1. SrVO2(SeO3)F (Pbca), Ni on V's site: ML-HSE06 (remark: further charges may be stable) (+1/0) charge transition level above the VBM 1.51 eV
2. Ba$_{2}$Ge$_{3}$O$_{8}$ (P6$_{3}$/mmc, no. 194), V$_{O}$: ML-DD-RSH-CAM (remark: further charges may be stable) (+1/0) charge transition level above the VBM 4.29 eV
3. CdCu$_{2}$SSnTe$_{3}$ (Cm, no. 8), Pm$_{Cd}$: ML-DD-RSH-CAM (remark: further charges may be stable; 4f levels left out) (+1/0) charge transition level above the VBM 0.84 eV
4. NASICON-type BaO$_{24}$P$_{6}$Zr$_{4}$, Tm$_{Ba}$: ML-r2SCAN with HSE06 band edges (remark: further charges may be stable; 4f levels left out) (+1/0) charge transition level above the VBM 5.46 eV
5. ordered Ga$_{1.5}$Al$_{0.5}$O$_{3}$ (R-3, no. 148), Si$_{Ga}$: ML-r2SCAN with HSE06 band edges (remark: further charges may be stable) (+1/0) charge transition level above the VBM 5.30 eV
6. Ba$_{3}$In$_{2}$P$_{4}$ (Pnnm, no. 58), P$_{i}$: ML-r2SCAN+rVV10 with HSE06 band edges (remark: further charges may be stable) (+1/0) charge transition level above the VBM 0.54 eV
7. BeCd$_{3}$Se$_{4}$ (P-43m, no. 215), In$_{Cd}$: ML-r2SCAN+rVV10 with HSE06 band edges (remark: further charges may be stable) (+1/0) charge transition level above the VBM 2.08 eV
8. ordered MgSn$_{0.5}$Ge$_{0.5}$As$_{2}$ (I-4, no. 82), Li$_{Mg}$: ML-r2SCAN with HSE06 band edges (remark: further charges may be stable) (+1/0) charge transition level above the VBM 0.03 eV
9. ZnGaON (Pca21), Al on Zn's site: ML-HSE06 (remark: further charges may be stable) (+1/0) charge transition level above the VBM 2.68 eV
10. Al$_{2}$B$_{2}$CaO$_{7}$ (R-3c, no. 167), Sn$_{Al}$: ML-r2SCAN with HSE06 band edges (remark: further charges may be stable) (+1/0) charge transition level above the VBM 3.98 eV
11. Ca$_{3}$O$_{8}$Ta$_{2}$ (C2/c, no. 15), Al$_{Ta}$: ML-r2SCAN with HSE06 band edges (remark: further charges may be stable) (+1/0) charge transition level above the VBM 1.28 eV
12. Na3InF6 (Pna21), interstitial F: ML-DD-RSH-CAM (remark: further charges may be stable) (+1/0) charge transition level above the VBM 3.31 eV
13. AlLi$_{5}$O$_{4}$ (Pbca, no. 61), F$_{O}$: ML-HSE06 (remark: further charges may be stable) (+1/0) charge transition level above the VBM 5.68 eV
14. Ca$_{2}$N$_{8}$Si$_{5}$ (Imma, no. 74), Si$_{i}$: ML-r2SCAN with HSE06 band edges (remark: further charges may be stable) (+1/0) charge transition level above the VBM 3.13 eV
15. AlBMnO$_{5}$ (P2$_{1}$/c, no. 14), Al$_{i}$: ML-r2SCAN with HSE06 band edges (remark: further charges may be stable) (+1/0) charge transition level above the VBM 2.76 eV
16. Zn6Cd3TeSe2S4O2 (P-1), S on Se's site: ML-HSE06 (remark: further charges may be stable) (+1/0) charge transition level above the VBM 0.01 eV